Neural-network predictions for known or invented materials (not calculations)

ML-r²SCAN predicts that WNiRh2 (I-4m2) has an E_coh with spin-orbit coupling of 5.86 eV/atom.